Learned estimates of DFT results for materials that may not exist (not simulated directly).

Crystal, Method, Work per unit area to rigidly separate the interface [J/m2]
Sn(100) contact to single-layer SnSe2, ML-r2SCAN+rVV10, 0.70
IrO2(110) contact to single-layer BiOCl, ML-r2SCAN+rVV10, 0.82
monolayer arsenene on Hf(0001), ML-r2SCAN+rVV10, 3.54
Zr(0001) contact to single-layer HfS2, ML-r2SCAN+rVV10, 2.89
Ag(111) contact to single-layer GeSe, ML-r2SCAN+rVV10, 0.88
Co(0001) contact to single-layer α-In2Se3 (octahedral In down), ML-r2SCAN+rVV10, 2.21
As(0001) contact to single-layer PdSe2, ML-r2SCAN+rVV10, 0.30
Ru(0001) contact to single-layer GeSe, ML-r2SCAN+rVV10, 2.51